1. Ga₄ScCa₃ (P4/mmm, no. 123): ML-r²SCAN plasma frequency ω_p 5.02 eV
2. Ga₂AlZr₆ (P6̄2m, no. 189): ML-r²SCAN plasma frequency ω_p 3.31 eV
3. RhPd₂MnZr₆ (P1̄, no. 2): ML-r²SCAN plasma frequency ω_p 2.32 eV
4. AuPt₂Sr₅ (P3̄, no. 147): ML-r²SCAN plasma frequency ω_p 2.08 eV
5. AgCaBa₄ (P4/mmm, no. 123): ML-r²SCAN plasma frequency ω_p 2.10 eV
6. Sn₂Ni₂Sr (C2/m, no. 12): ML-r²SCAN plasma frequency ω_p 4.29 eV
7. La2PNbC5 (Cmc21): ML-r²SCAN plasma frequency ω_p 2.50 eV
8. Y₂H₃F (Pn3̄m, no. 224): ML-r²SCAN plasma frequency ω_p 3.33 eV
9. Ba2MgZnAs4Pd2 (P-4m2): ML-r²SCAN plasma frequency ω_p 3.27 eV
10. AuPd₄Ni₃ (P4/mmm, no. 123): ML-r²SCAN plasma frequency ω_p 5.64 eV
11. PtIrMgHf₃ (Cmmm, no. 65): ML-r²SCAN plasma frequency ω_p 3.49 eV
12. BaMg₃Ga₂SiPd₂ (C2/m, no. 12): ML-r²SCAN plasma frequency ω_p 4.02 eV
13. Ga₂VTi₃ (P4/mmm, no. 123): ML-r²SCAN plasma frequency ω_p 2.45 eV
14. Zr3Cu4Te3S2 (F-43m): ML-r2SCAN+rVV10 plasma frequency ω_p 1.38 eV
15. Ni₄In₉Hf₉La₁₆ (P3̄1m, no. 162): ML-r2SCAN, from the Fermi surface mean free-carrier plasma frequency ω_pl 1.74 eV
16. BaSeTe (P4/nmm, no. 129): ML-r2SCAN+rVV10 plasma frequency ω_p 5.24 eV
17. Zr₃HfBN₃ (Pm3̄m, no. 221): ML-r²SCAN plasma frequency ω_p 5.54 eV
18. Ta₃C (P6₃/mmc, no. 194): ML-r²SCAN plasma frequency ω_p 4.08 eV
19. GaPtMn₂ (P4/mmm, no. 123): ML-r²SCAN plasma frequency ω_p 3.96 eV
20. Pt₂Os₂NbHf₂As₄ (Pm, no. 6): ML-r²SCAN plasma frequency ω_p 2.28 eV
21. Ni₁₂NbTaSc₃Ca₃C₄ (Pmmn, no. 59): ML-r²SCAN plasma frequency ω_p 2.32 eV
22. Pd₈Zn₃Tl₂Hf₃Ho₂ (Pm, no. 6): ML-r²SCAN plasma frequency ω_p 3.20 eV
23. In₂V₄CAs (P3̄m1, no. 164): ML-r²SCAN plasma frequency ω_p 2.48 eV
24. Sn₆Mg₆Ba (Immm, no. 71): ML-r²SCAN plasma frequency ω_p 3.85 eV
25. Hf3ScZn12Ga2Fe10 (Immm): ML-r²SCAN plasma frequency ω_p 2.76 eV
26. Sn₂AgPd₆ (C2/m, no. 12): ML-r²SCAN plasma frequency ω_p 5.65 eV
27. ScMg₄HfDyTb (Pma2, no. 28): ML-r²SCAN plasma frequency ω_p 2.73 eV
28. Y7Ga7Sn2Rh8 (Fmmm): ML-r²SCAN plasma frequency ω_p 2.63 eV
29. AlCu₂Sn₂P₃Pd (P4/nmm, no. 129): ML-r2SCAN+rVV10 plasma frequency ω_p 4.13 eV
30. AuLa₂Ge₃ (C2/m, no. 12): ML-r²SCAN plasma frequency ω_p 2.51 eV
31. Zn₃Hf₁₂La₂C₄O₃ (P2₁/m, no. 11): ML-r²SCAN plasma frequency ω_p 2.24 eV
32. AgMg₅Ca₆ (Cmmm, no. 65): ML-r²SCAN plasma frequency ω_p 4.74 eV